# ML estimates for real and hypothetical materials (not first-principles results)

| crystal | space group | system | functional | remark | result |
|---|---|---|---|---|---|
| GdSi2–CdS(0001) interface | - | - | ML-r2SCAN with HSE06 band edges | this method failed a lab check; 4f levels left out | electron barrier -0.2 eV |
| CrMnBa2O6(10-1) surface | No. 12 | - | ML-r2SCAN | - | adsorption energy of OH by r2SCAN 0.1 eV |
| In0.75Ga0.25As0.9375P0.0625–In0.25Ga0.75As0.4375Sb0.5625 heterointerface on GaSb(110) | - | - | ML-HSE06 + SOC | this method failed a lab check | hole barrier from the first layer into the second -0.4 eV |
| TiScHf7SbO20 | No. 25 | - | ML-r2SCAN | - | hole mass 2.1 m_e |
| TaOsO2F4 | C2 | - | ML-HSE06 | - | estimated band gap 1.4 eV |
| Ir5Sc4Y(211) surface | No. 123 | - | ML-r2SCAN | - | work function 3.4 eV |
| amorphous Ge32Te50Se14S4 (at.%) | - | - | ML-r2SCAN | a learned potential made the glass | static dielectric constant 20 |
| RuZrSiSb3 | No. 160 | - | ML-r2SCAN+rVV10 | - | formation energy -0.3 eV/atom |
| Au2Pt2Y5 | No. 64 | - | ML-r2SCAN | - | estimated band gap 0.0 eV |
| Pm-3m TiRu(111) on P63/mmc InSe(0001) | - | - | ML-r2SCAN+rVV10 | this method failed a lab check | work of separation 1.9 J/m² |
| hafnium titanate | No. 2 | aluminum atom occupying a hafnium lattice site (Al_Hf), in the growth that favours it most | ML-r2SCAN with HSE06 band edges | further charges may be stable | formation energy with Fermi level in mid gap 1.2 eV |
| BiAcO3 | R-3 | (10-11) surface, from the bulk band edges | ML-HSE06 | - | ionization potential 5.0 eV |
| Zn2Li9Cs(100) surface | No. 141 | - | ML-r2SCAN | - | surface energy 0.4 J/m2 |
| CuLiPoO3 | No. 161 | - | ML-HSE06 | - | estimated band gap 2.4 eV |
| Nb5Sr4NiC15 | No. 123 | - | ML-r2SCAN | - | bulk modulus 155 GPa |
| Pt3Al5Zr6C12 | No. 2 | - | ML-r2SCAN+rVV10 | - | estimated band gap 0.0 eV |
| fcc silver | - | dilute limit of Au doping | ML-r2SCAN | - | heat of solution from its element -0.1 eV |
| CoTe2O5 | No. 60 | - | ML-r2SCAN+U | - | hole mass 1.8 m_e |
| amorphous SiO2–Ta2O5–Y2O3 (68.4 mol% SiO2, 18.4 mol% Ta2O5, 13.2 mol% Y2O3) | - | - | ML-r2SCAN | a learned potential made the glass | formation energy -3.1 eV/atom |
| Pb3Sb deposited on HfO2 | - | - | ML-r2SCAN | a learned potential made the glass | unrelaxed work of separation 0.3 J/m² |
| Y5InAl2 | I4/mcm | (111) surface | ML-r2SCAN | - | work function 3.3 eV |
| Pt3Ga–CdS(10-10) interface | - | - | ML-r2SCAN with HSE06 band edges | this method failed a lab check | electron barrier 0.4 eV |
| ZrGe2O6(11-1) surface | No. 15 | - | ML-r2SCAN | - | ionization potential 8.0 eV |
| N2SeS2O2 | C2/c | Ta on N's site | an ML model of the study of a defect (r2SCAN+rVV10, against HSE06's band edges) | further charges may be stable | defect's formation energy in mid-gap, under the growth that favours it 5.6 eV |